A fitted model's guesses for materials that may not exist:

When interstitial Y (Yᵢ) diffusion in In₃Na₆P₈Y₃ [P4̄3m, cubic] (ion charge: 3, path: the easiest) is calculated with ML-r2SCAN on a learned potential's paths, the activation barrier for hopping is 1.36 eV. We ran ML-r2SCAN+rVV10 on a learned potential's paths on Se migration by the interstitial mechanism in MgZnSe2 [R3m] (path: the easiest) and found that its activation barrier for hopping is 0.34 eV. We ran ML-HSE06 on a learned potential's paths on Hg migration by the interstitial mechanism in Hg2ZnS3 [Fdd2] (charge: 2, path: the easiest) and found that its activation barrier for hopping is 0.38 eV. When Y vacancy (V(Y)) diffusion in Ge₂SnY₅ [I4/mcm, tetragonal] (path: the easiest) is calculated with ML-r2SCAN on a learned potential's paths, the activation barrier for hopping is 0.87 eV. When interstitial Ge (Geᵢ) diffusion in AlGeMgNdTe₂ [R3̄m, rhombohedral] (ion charge: 2, path: the easiest) is calculated with ML-HSE06 on a learned potential's paths, the activation barrier for hopping is 0.84 eV. When Mg vacancy (V(Mg)) diffusion in MgS₅Ti₂ [Cmcm, orthorhombic] (ion charge: 2, path: the easiest) is calculated with ML-HSE06 on a learned potential's paths, the activation barrier for hopping is 0.77 eV. When Zn vacancy (V(Zn)) diffusion in Cr₄O₂₁Sb₃WZn [P2₁/c, monoclinic] (ion charge: 3, path: the easiest) is calculated with ML-HSE06 on a learned potential's paths, the activation barrier for hopping is 2.04 eV. When Sr vacancy (V(Sr)) diffusion in Ga₂Sn₃Sr [Pmn2₁, orthorhombic] (path: the easiest) is calculated with ML-r2SCAN on a learned potential's paths, the activation barrier for hopping is 1.30 eV.